{"compound": "non-crystalline Ta0.72N0.28", "method": "ML-r2SCAN", "remark": "a learned potential made the glass; the modulus is about 15% above a fully relaxed glass's", "Young's modulus E [GPa]": 219}
{"compound": "Au2GaHfNpSn", "space_group": "Pnnm, No. 58", "method": "ML-r2SCAN, quasi-harmonic to first order", "r²SCAN orientation-averaged coefficient of linear thermal expansion at 300 K [×10⁻⁶ K⁻¹]": 11.3}
{"compound": "β-Ga2O3(001) with a MoB overlayer", "method": "ML-r2SCAN with HSE06 band edges", "remark": "this method failed a lab check", "n-type Schottky barrier height [eV]": 0.50}
{"compound": "Bi2Cu2O5", "space_group": "P4_2/m, No. 84", "system": "T/K = 300", "method": "ML-r2SCAN", "lattice thermal conductivity without isotope scattering [W/(m K)]": 4.4}
{"compound": "Eu3Ir2O4ReS7", "space_group": "R-3m, No. 166", "method": "ML-HSE06", "estimated bandgap [eV]": 0.00}
{"compound": "CH3NH3F", "space_group": "P2/c, No. 13", "method": "ML-r2SCAN+rVV10", "enthalpy of formation [eV per atom]": -0.63}
{"compound": "HfSSe2", "space_group": "P2_1/m, No. 11", "system": "(113) surface plane", "method": "ML-r2SCAN", "valence band maximum below the vacuum level [eV]": 5.49}
{"compound": "β-Al0.75In0.5Ga0.75O3/β-AlIn0.5Ga0.5O3 on β-Al0.25In0.25Ga1.5O3(−201)", "method": "an ML model of a dielectric-dependent hybrid with spin–orbit coupling", "remark": "this method failed a lab check", "CBO (second layer − the first layer) [eV]": 0.10}
{"compound": "CsF3NaO", "space_group": "Pbam, No. 55", "method": "ML-r2SCAN+U", "electron effective mass [m₀]": 18.5}
{"compound": "BaZr0.25Ti0.75O3–YSc0.5Lu0.5O3 heterointerface, coherently strained to (001)-oriented Ba0.5Sr0.5Sn0.25Ti0.75O3", "method": "an ML model of a dielectric-dependent hybrid with spin–orbit coupling", "remark": "this method failed a lab check", "VBO (first layer − the second layer) [eV]": -0.27}
{"compound": "Cd2SeTe(110) with a NbPd3 overlayer", "method": "ML-r2SCAN", "energy per unit interface area [J m-2]": 0.71}
{"compound": "GaNaS4Zn2", "space_group": "I-42m, No. 121", "system": "(101) surface plane", "method": "ML-r2SCAN", "specific surface energy [J m-2]": 0.50}
{"compound": "HfZrO4(101) [P-1] [baddeleyite (-101)] on an InSe(0001) [P-6m2] substrate", "method": "ML-r2SCAN+rVV10 with HSE06 band edges", "VBO (film − the substrate) [eV]": -1.62}
{"compound": "Co2InSc7Te2", "space_group": "P-6, No. 174", "method": "ML-r2SCAN", "bulk modulus K [GPa]": 75}
{"compound": "Al3BeMg4Pd8Ta3", "space_group": "P2/m, No. 10", "method": "ML-r2SCAN", "G-modulus [GPa]": 51}
{"compound": "ML GeSe/Ta2Se interface", "method": "ML-r2SCAN+rVV10", "unrelaxed work of adhesion [J m-2]": 0.36}